# Learned estimates of DFT results

TiN/Si (111) by ML-r2SCAN with HSE06 band edges (remark: this method failed a lab check) → Schottky barrier height for electrons 0.5 eV
interface between Fe (110) and ScPO₄ (100) (zircon type) by ML-r2SCAN+rVV10 with HSE06 band edges → Schottky barrier height for electrons 2.1 eV
Si/Cd0.1875Mg0.8125S on Ge0.90625Sn0.09375(110) by ML-HSE06 + spin-orbit coupling (remark: this method failed a lab check) → conduction-band edge of Cd₀.₁₈₇₅Mg₀.₈₁₂₅S above that of Si 0.5 eV
MgSc2GeRh [P4mm], (113) surface by ML-r2SCAN → surface energy 1.2 J m-2
Ba1 O8 Sb4 Sr1 [Pnma], (101) surface by ML-r2SCAN → ionization potential 5.1 eV
Ca1 Hf2 O8 Te1 [Cmmm] by ML-r2SCAN → high-frequency dielectric constant ε∞ (r2SCAN) 4.0
Zn2HfTiN4 [C2], Ti and Hf on each other's sites, charge: 0 by ML-r2SCAN → ΔE for site exchange of a nearby atom pair -0.4 eV
O7 V1 Y3 [Cmcm], (110) surface by ML-r2SCAN → surface energy 1.0 J m-2
Bi3 Cs6 S14 [P2₁/c] by ML-r2SCAN+U+rVV10 → heat of formation -0.8 eV atom⁻¹
cubic YH₂ (111)/Pb₂ZrSnO₆ (110) (I4mm) [perovskite (100)] stack by ML-r2SCAN+rVV10 (remark: this method failed a lab check) → W_sep 1.8 J m-2
Ga3 Rh1 Ti12 [P4/mmm], (114) surface by ML-r2SCAN → WF 4.2 eV
amorphous Si₀.₈Y₀.₂O₀.₉₅N₀.₆₃₃ by an ML model of a learned potential → specific mass 3.2 g/cm3
cubic MnSe (100) covered by fcc Au (100) by ML-r2SCAN+rVV10 with HSE06 band edges (remark: this method failed a lab check) → Schottky barrier height for electrons 1.4 eV
Sr6 Y23 [Fm3̄m], one strontium and one yttrium atom with their lattice sites swapped, charge: 0 by ML-r2SCAN → ΔE for site exchange of a nearby atom pair 0.0 eV
Mo1 O3 P1 Tl1 [P2₁/m] by ML-r2SCAN → valence-band hole effective mass 1.5 mₑ
Ca3SnF2 [Pnma], (010) surface, from the bulk band edges by ML-HSE06 → ionization potential 2.6 eV
Br4 Mg7 Na2 O14 Se4 [Pm] by ML-r2SCAN → average electron effective mass 3 mₑ
amorphous Al₀.₅₆La₀.₄₄O₀.₅₁₆N₀.₆₅₆ by ML-r2SCAN+rVV10 (remark: a learned potential made the glass) → E_form -2.3 eV atom⁻¹
Pt1 Sn4 Sr1 [Cmcm] by ML-r2SCAN → incompressibility 61 GPa
amorphous Ga₁₄In₉Ge₄Se₇₃ (at.%) by ML-r2SCAN+rVV10 (remark: a learned potential made the glass) → gravimetric density 4.7 g/cm3
R-3m LiCoO2(0001) on Pnma SrCaSn(100) by ML-r2SCAN+rVV10 with HSE06 band edges → valence-band edge of LiCoO₂ above that of SrCaSn -3.5 eV
Pd₃Sn/AlGaN₂ (0001) by ML-r2SCAN → areal energy density of the interface 1.5 J m-2
O4 Sn1 Th1 [I4̄m2], interstitial O diffusion, path: the easiest by ML-HSE06 on a learned potential's paths → migration energy barrier 1.3 eV
amorphous (Ta₂O₅)₀.₃₃₃(SiO₂)₀.₅₄₇(HfO₂)₀.₁₂ by ML-r2SCAN+rVV10 (remark: a learned potential made the glass) → gravimetric density 5.5 g/cm3
Cd6 Cs2 S7 [P4̄2₁m], As substituting for S (AsS) by ML-HSE06 (remark: further charges may be stable) → ε(0/+) − Ev 0.6 eV
TaNi₂Ga/GaN (0001) by ML-r2SCAN → areal energy density of the interface 1.7 J m-2
Fe2Mn(OH)6 [P21/c] by ML-r2SCAN+U → heat of formation -1.3 eV atom⁻¹
Au2 Ge1 Mg1 S4 [Pmn2₁], Au vacancy (VAu) by ML-r2SCAN with HSE06 band edges (remark: further charges may be stable) → ε(-/0) − Ev 0.1 eV
Co1 La1 N1 P1 [P4/nmm], (101) surface by ML-r2SCAN → WF 3.2 eV
Co1 H9 O5 P5 S13 [C2/c] by ML-r2SCAN+rVV10 → heat of formation -0.7 eV atom⁻¹
Al5 Nd4 O8 Sr9 [P3̄m1], (0001) surface by ML-r2SCAN → WF 3.1 eV
Al6 Ga1 Nb1 O13 [Cc] by ML-r2SCAN → heat of formation -3.1 eV atom⁻¹